Rough figures, taken from calculations and perturbed at random

approximate HSE06 hybrid DFT predicts that a F–Sc defect pair (F$_\text{i}$–Sc$_\text{Hf}$) in monoclinic HfO$_2$ (#14) (remark: Sc_Hf–F_i(0) can rearrange into a lower defect; the host may rearrange around Sc_Hf–F_i(0); the host may rearrange around Sc_Hf–F_i(-1); Sc_Hf–F_i can rearrange into a lower defect) has a (0/-1) CTL above the VBM of 1.26 eV.
approximate HSE06 hybrid DFT predicts that B on C's site next to B on C's site in 4H-SiC (P63mc) has a pairing energy ((B$_\text{C}$-B$_\text{C}$)$^{•}$ formed from B$_\text{C}^{×}$ + B$_\text{C}^{•}$, positive if bound) of 0.74 eV.
approximate HSE06 hybrid DFT gives a Sr–N defect pair (SrHf–NO) in Hf1 O4 Zr1 (#7) (alloy with ordered site occupancy) (remark: the host may rearrange around N_O–Sr_Hf(+6); N_O–Sr_Hf(+6) may not be converged; the host may rearrange around N_O(+5); N_O(+5) may not be converged; the host may rearrange around Sr_Hf(+1)) a pairing energy ((N$_\text{O}$-Sr$_\text{Hf}$)$^{••••••}$ formed from N$_\text{O}^{•••••}$ + Sr$_\text{Hf}^{•}$, positive if bound) of 0.83 eV.
approximate HSE06 hybrid DFT predicts that an O–O defect pair (O$_\text{i}$–O$_\text{i}$) in monoclinic ZrO$_2$ (remark: O_i–O_i(0) is lower with its parts further apart) has a (0/-2) CTL above the VBM of 2.52 eV.